Estimated by a model fitted to DFT

Within surrogate HSE06, Si on Ge's site next to interstitial Be in diamond-cubic Ge in Fd-3m is found to have a binding energy (positive if they attract) (between neutral defects) of 0.26 eV.

Within surrogate HSE06, F on C's site next to interstitial Li in 4H-SiC in P63mc is found to have a binding energy (positive if they attract) (Fermi level at the conduction band's bottom) of 2.12 eV.

Within ML-predicted HSE06, N on S's site next to Sr on W's site in 2H-WS2 in P63/mmc is found to have a binding energy (positive if they attract) (N_S(0) + Sr_W(0) → N_S–Sr_W(0)) of 0.88 eV.

The nitrogen-sodium pair (N_i–Na_i) in monoclinic hafnium dioxide in P21/c was studied in ML-predicted HSE06, where its binding energy (positive if they attract) (N_i(-3) + Na_i(+1) → N_i–Na_i(-2)) equals 1.17 eV.

The barium-tin pair (BaZr–SnZr) in m-zirconium oxide was studied in ML-predicted HSE06, where its binding energy (positive if they attract) (Fermi level at the conduction band's bottom) equals -0.43 eV.

The niobium-zinc pair (NbGa–ZnGa) in gallium(III) arsenide was studied in ML-HSE06, where its binding energy (positive if they attract) (Nb_Ga(+2) + Zn_Ga(-1) → Nb_Ga–Zn_Ga(+1)) equals 0.57 eV.

The carbon-copper pair (C_Al–Cu_i) in corundum (aluminium oxide) was studied in surrogate HSE06, where its binding energy (positive if they attract) (C_Al(-3) + Cu_i(+1) → C_Al–Cu_i(-2)) equals 4.01 eV.

Within ML-HSE06, the arsenic-strontium pair (AsO–SrZr) in monoclinic hafnium zirconate in Pc (ordered alloy structure) is found to have a binding energy (positive if they attract) (between neutral defects) of 3.49 eV.

Within surrogate HSE06, the germanium-vacancy pair (GeGa–VZn) in monoclinic indium gallium zinc oxide in P2/m (ordered alloy structure) is found to have a binding energy (positive if they attract) (Ge_Ga(+1) + v_Zn(+1) → Ge_Ga–v_Zn(+2)) of -0.2 eV.

The carbon-lithium pair (C_i–Li_i) in gallium(III) nitride was studied in ML-predicted HSE06, where its binding energy (positive if they attract) (C_i(-1) + Li_i(+1) + e⁻ → C_i–Li_i(-1)) equals 1.34 eV.

Within ML-estimated HSE06, the beryllium-copper pair (Be_Si–Cu_i) in elemental silicon is found to have a binding energy (positive if they attract) (Fermi level at the conduction band's bottom) of 1.03 eV.

Within surrogate HSE06, the nitrogen-carbon pair (N_O–C_i) in alpha-quartz silicon dioxide is found to have a binding energy (positive if they attract) (N_O(0) + C_i(+2) → N_O–C_i(+2)) of 2.68 eV.

Ca on Al's site next to interstitial O in wurtzite AlN in P63mc was studied in estimated HSE06, where its binding energy (positive if they attract) (Ca_Al(+1) + O_i(0) → Ca_Al–O_i(+1)) equals 1.18 eV.

Within surrogate HSE06, the selenium-chromium pair (Se_O–Cr_i) in zinc(II) oxide is found to have a binding energy (positive if they attract) (between neutral defects) of 0.15 eV.

Within estimated HSE06, Zr on Ga's site next to Zr on In's site in CuAu-I ordered InGaAs2 in P-4m2 (an ordered alloy) is found to have a binding energy (positive if they attract) (between neutral defects) of -0.19 eV.

The arsenic-gallium pair (AsCe–GaCe) in ceria (cerium(IV) oxide) in Fm-3m was studied in ML-predicted HSE06, where its binding energy (positive if they attract) (As_Ce(+1) + Ga_Ce(-1) → As_Ce–Ga_Ce(0)) equals 0.64 eV.